Surrogate-model predictions

Task: estimate the surrogate HSE06 hybrid DFT result for a V(O)-Mn(i) pair in monoclinic ZrO2 [P21/c] (remark: shallow levels aren't counted).
Answer: trap level E_t − E_v (0/−) 4.57 eV

Q: What does surrogate HSE06 hybrid DFT give for an In(Al)-Nb(Al) pair in theta-Al2O3 [C2/m] (remark: shallow levels aren't counted)?
A: The trap level E_t − E_v (2+/+) is 3.19 eV.

Q: What does estimated HSE06 hybrid DFT give for Nb on Zr's site next to Sn on Si's site in ZrSiO4 [I41/amd] (remark: shallow levels aren't counted)?
A: The trap level E_t − E_v (−/2−) is 5.85 eV.

Task: estimate the estimated HSE06 hybrid DFT result for B on N's site next to Zn on B's site in h-BN [P63/mmc] (remark: shallow levels aren't counted).
Answer: trap level E_t − E_v (3+/2+) 0.52 eV

Q: What does surrogate HSE06 hybrid DFT give for an Al(Zr)-Mn(Zr) pair in ordered Hf0.5Zr0.5O2 [Pc] (ordered alloy) (remark: shallow levels aren't counted)?
A: The trap level E_t − E_v (2+/+) is 0.62 eV.

Task: estimate the ML-estimated HSE06 hybrid DFT result for an As(N)-P(Al) pair in wurtzite AlN (remark: shallow levels aren't counted).
Answer: trap level E_t − E_v (2+/0) 3.73 eV

Task: estimate the ML-estimated HSE06 hybrid DFT result for a B(Sn)-Mg(Sn) pair in rutile SnO2 (remark: shallow levels aren't counted).
Answer: trap level E_t − E_v (2−/3−) 2.11 eV

Q: What does ML-estimated HSE06 hybrid DFT give for a F(i)-Ni(i) pair in zinc-blende GaAs [F-43m] (remark: shallow levels aren't counted)?
A: The trap level E_t − E_v (0/−) is 0.54 eV.

Task: estimate the surrogate HSE06 hybrid DFT result for an In(Ga)-V(Ga) pair in α-GaN (remark: shallow levels aren't counted).
Answer: trap level E_t − E_v (+/0) 0.69 eV

Q: What does estimated HSE06 hybrid DFT give for Ni on Mo's site next to Se on S's site in 2H-MoS2 [P63/mmc] (remark: shallow levels aren't counted)?
A: The trap level E_t − E_v (2−/3−) is 1.41 eV.

Q: What does ML-HSE06 hybrid DFT give for Li on Ga's site next to a vacancy of Sb in zinc-blende GaSb [F-43m] (remark: shallow levels aren't counted)?
A: The trap level E_t − E_v (+/−) is 0.02 eV.

Q: What does ML-estimated HSE06 hybrid DFT give for Sr on Zn's site next to interstitial Fe in zinc-blende ZnS [F-43m] (remark: shallow levels aren't counted)?
A: The trap level E_t − E_v (2+/+) is 0.89 eV.

Task: estimate the ML-HSE06 hybrid DFT result for a defect pair of a germanium vacancy and interstitial vanadium in tetragonal GeO2 (remark: shallow levels aren't counted).
Answer: trap level E_t − E_v (2+/+) 0.57 eV

Q: What does estimated HSE06 hybrid DFT give for a Ga(Al)-Cl(i) pair in cubic AlAs (remark: shallow levels aren't counted)?
A: The trap level E_t − E_v (+/−) is 1.23 eV.

Task: estimate the surrogate HSE06 hybrid DFT result for a Be(Hf)-N(i) pair in monoclinic HfO2 (remark: shallow levels aren't counted).
Answer: trap level E_t − E_v (+/0) 2 eV

Q: What does estimated HSE06 hybrid DFT give for a Ge(Si)-Fe(i) pair in 4H-SiC [P63mc] (remark: shallow levels aren't counted)?
A: The trap level E_t − E_v (+/0) is 2.06 eV.